crystal & symmetry & system & functional & remark & result \\
\hline
C$_{12}$H$_{11}$N$_{5}$O$_{6}$S & P$\bar{1}$, no. 2 & - & ML-r2SCAN+rVV10 & - & effective mass of electrons 8 mₑ \\
Cm AlGa3N4(010) [wurtzite (11-20)] on P4mm PbTiO3(210) & - & - & ML-r2SCAN+rVV10 with HSE06 band edges & - & valence-band edge of the film above that of the substrate 0.1 eV \\
interface of β-Ga$_{2}$O$_{3}$ with β-Al$_{0.25}$Ga$_{1.75}$O$_{3}$, pseudomorphic on β-Al$_{0.5}$In$_{0.25}$Ga$_{1.25}$O$_{3}$($\bar{2}$01) & - & - & an ML model of a dielectric-dependent hybrid + spin-orbit coupling & this method failed a lab check & valence-band edge of the first layer above that of the second layer 0.0 eV \\
film of WAl on amorphous HfSiO$_{4}$ & - & - & ML-r²SCAN & a learned potential made the glass & unrelaxed work of adhesion 1.2 J m-2 \\
Li$_{2}$PbTeO$_{6}$ & Pnn2, no. 34 & - & ML-r²SCAN & - & effective hole mass 4 mₑ \\
film of hexagonal CdSe(10$\bar{1}$0) on tetragonal BaTiO$_{3}$(100) & - & - & ML-r2SCAN+rVV10 with HSE06 band edges & - & valence-band edge of the film above that of the substrate 2.0 eV \\
ClF(100) surface & Cmc2$_{1}$, no. 36 & - & ML-r²SCAN & - & surface energy σ 0.0 J m-2 \\
Li2HgGeTe3S & Cm & Mo on Li's site & an ML model of the study of a defect (r2SCAN+rVV10, against HSE06's band edges) & further charges may be stable & E$_{form}$ (mid-gap Fermi level, growth conditions favoring the defect) 3.1 eV \\
BaGdTeF & P4/nmm & - & ML-r²SCAN & without LO-TO splitting & highest Γ-point phonon frequency 231 1/cm \\
film of largely disordered Cd on amorphous ZrO$_{2}$ & - & - & ML-r²SCAN & a learned potential made the glass & unrelaxed work of adhesion 0.5 J m-2 \\
OScPd$_{2}$Sb$_{2}$(0001) surface & P$\bar{3}$m1, no. 164 & - & ML-r²SCAN & - & vacuum work function 5.0 eV \\
La0.5Y0.5Sc0.75Lu0.25O3/BaSnO3 on LaScO3(001) & - & - & an ML model of a dielectric-dependent hybrid + spin-orbit coupling & this method failed a lab check & conduction-band edge of the second layer above that of the first layer -3.6 eV \\